{"formula": "La3FeP", "sg": "No. 2", "xc": "ML-DFT (r2SCAN)", "smallest intraband plasma frequency [eV]": 1.24}
{"formula": "TbFeGe2", "sg": "No. 11", "xc": "ML-DFT (r2SCAN)", "smallest intraband plasma frequency [eV]": 2.01}
{"formula": "Zr4PdPt3", "sg": "No. 6", "xc": "ML-DFT (r2SCAN)", "smallest intraband plasma frequency [eV]": 2.79}
{"formula": "Zn4Ni2Bi", "sg": "No. 122", "xc": "ML-DFT (r2SCAN)", "smallest intraband plasma frequency [eV]": 3.33}
{"formula": "HfAl4C4", "sg": "P-3m1", "xc": "ML-DFT (r2SCAN)", "smallest intraband plasma frequency [eV]": 0.24}
{"formula": "Mg3Zn5", "sg": "Cmmm", "xc": "ML-DFT (r2SCAN)", "smallest intraband plasma frequency [eV]": 7.88}
{"formula": "V2Pd5Cu4", "sg": "No. 10", "xc": "ML-DFT (r2SCAN)", "smallest intraband plasma frequency [eV]": 2.02}
{"formula": "Y2MgTi7AgS17", "sg": "P3m1", "xc": "ML-DFT (r2SCAN)", "smallest intraband plasma frequency [eV]": 0.31}
{"formula": "La2AgGa4Al3", "sg": "P-4m2", "xc": "ML-DFT (r2SCAN)", "smallest intraband plasma frequency [eV]": 2.20}
{"formula": "MgAl6GaSi6Au", "sg": "Immm", "xc": "ML-DFT (r2SCAN)", "smallest intraband plasma frequency [eV]": 2.59}
{"formula": "La2AgAl3Ge4", "sg": "P-4m2", "xc": "ML-DFT (r2SCAN)", "smallest intraband plasma frequency [eV]": 1.88}
{"formula": "Fe2Ni2Y", "sg": "No. 166", "xc": "ML-DFT (r2SCAN)", "smallest intraband plasma frequency [eV]": 3.30}
{"formula": "In3Te2W8Se2S2", "sg": "No. 99", "xc": "ML-r²SCAN+rVV10", "smallest intraband plasma frequency [eV]": 0.45}
{"formula": "Hg2FeSnO6", "sg": "No. 123", "xc": "ML-r²SCAN+U", "smallest intraband plasma frequency [eV]": 1.22}
{"formula": "Pd2Au6Nb", "sg": "No. 12", "xc": "ML-DFT (r2SCAN)", "smallest intraband plasma frequency [eV]": 3.22}
{"formula": "Sr2Pt4Zn3Zr", "sg": "No. 115", "xc": "ML-DFT (r2SCAN)", "smallest intraband plasma frequency [eV]": 2.40}